Approximate values from a learned model for possibly hypothetical materials

crystal & symmetry & system & theory & ionization potential (IP) [eV] \\
\hline
YGa3(NO2)4(NO3)16 & P-1 & (10-1) surface & ML-r2SCAN+rVV10 & 8.06 \\
PbNbO3F(10-1) surface & P21/c & - & ML-r2SCAN+rVV10 & 6.69 \\
SrGeN2(010) surface & P21/c & - & ML-r2SCAN meta-GGA & 3.66 \\
Na2HgCl4(001) surface & Cmmm & - & ML-r2SCAN+rVV10 & 7.25 \\
BeSe & P63mc & (11-20) surface & ML-r2SCAN meta-GGA & 6.29 \\
Na2MgZrS4(111) surface & P2/m & - & ML-r2SCAN meta-GGA & 5.48 \\
Cs4CdTe3 & P213 & (410) surface & ML-r2SCAN+rVV10 & 3.24 \\
BaLaAlTiO6 & P4mm & (110) surface & ML-r2SCAN meta-GGA & 5.98 \\